Properties predicted by machine learning for real and hypothetical materials (not simulated directly)

According to ML-DFT (r2SCAN), Cu3In4 in C2/m has a bulk modulus of 77 GPa.

At the ML-r2SCAN+rVV10 level, SnBSb3 in P21/m shows a bulk modulus of 34 GPa.

According to ML-DFT (r2SCAN), YTb2Al6 in P6/mmm has a bulk modulus of 80 GPa.

According to ML-DFT (r2SCAN), Hf2Co3Ge2 in R3m has a bulk modulus of 172 GPa.

At the ML-DFT (r2SCAN) level, CrSiNbO in P4/nmm shows a bulk modulus of 127 GPa.

According to ML-DFT (r2SCAN), Ba3Nb5S15 in P4/mbm has a bulk modulus of 50 GPa.

According to ML-r2SCAN+rVV10, Rb2KVSe4 in Fddd has a bulk modulus of 17 GPa.

According to ML-DFT (r2SCAN), Si2TaB6 in C2/c has a bulk modulus of 210 GPa.